Estimates, from a fitted model

# ML-estimated formation enthalpy [eV per atom]; ML-estimated Debye temperature Θ_D [kelvin]; ML-estimated bulk modulus K [GPa]; ML-estimated highest zone-centre phonon frequency [cm⁻¹]; ML-estimated fusion temperature [kelvin]
La3MgGaS7 = -2.03 290 60 414 1614
YbGe3 = -0.45 290 75 228 1107
FeIO = -1.05 210 35.0 580 1122
Li9GaB2N6 = -0.86 640 69 1470 1243
BaMg = -0.09 170 15.9 159 909
Sr9Mg4Ti3Ni2O21 = -3.04 520 130 701 2053
Y2Al2Sn6Mo3O21 = -2.37 370 82 883 1465
PdW = -0.02 370 266 217 2193